Approximate values from a learned model for possibly hypothetical materials (not simulated directly):

ML-r²SCAN+rVV10 gives Y2GeTe4 [Fd-3m, cubic] a largest phonon band gap of 7 cm-1.